Machine-learning estimates, not calculations

[ML-estimated r2SCAN+rVV10] V(110)/Ta-ended Ta₂N(0001) (ε-Fe2N type) interface (remark: this method has passed no lab check, and failed one on pairs that react): work of separation = 5.6 J/m²
[ML-estimated r2SCAN+rVV10] P63/mmc Be(10-10) on R-3m BaSiF6(10-10) (remark: this method failed a lab check: work of separation): work of separation = 0.4 J/m²
[ML-estimated r2SCAN+rVV10] Na₂HgO₂(110) (I4/mmm) with a ZnSe(110) (F4̄3m) overlayer: work of separation = 0.4 J/m²
[ML-estimated r2SCAN+rVV10] P63/mmc Nb2GaC(0001) on P6/mmm AlB2(0001): work of separation = 6.9 J/m²
[ML-estimated r2SCAN+rVV10] I41md NbP(001) on Pnma NaMgF3(101) (remark: this method failed a lab check: work of separation): work of separation = 0.9 J/m²
[ML-estimated r2SCAN+rVV10] Cr₃C₂(001) (Pnma) with an YGa₂(101̄1) (P6/mmm) overlayer: work of separation = 3.4 J/m²
[ML-estimated r2SCAN+rVV10] Cs₂GeF₆(110) (Fm3̄m) with a Zn₂SnO₄(100) (Imma) [spinel (110)] overlayer: work of separation = 0.9 J/m²
[ML-estimated r2SCAN+rVV10] Nb₃Sn(100) (Pm3̄n) with a NbN(101̄0) (P6̄m2) overlayer: work of separation = 2.8 J/m²